an ML model of the study of a defect (r²SCAN, against HSE06's band edges) predicts that a phosphorus substitutional on selenium in DyKSe$_2$ [No. 166] (remark: further charges may be stable) has a defect formation energy (DFE) with E$_F$ at the center of the band gap, under defect-favoring growth conditions of 0.9 eV.